Tl2ScGaCl6 [R-3]; ML-r²SCAN+rVV10 shifted to the HSE06 gap; absorption coefficient at 589 nm from direct transitions: 0 per μm
Sr2Sb2O7 [C2/m]; ML-PBE0; bandgap calculated with spin–orbit coupling (SOC): 5.1 eV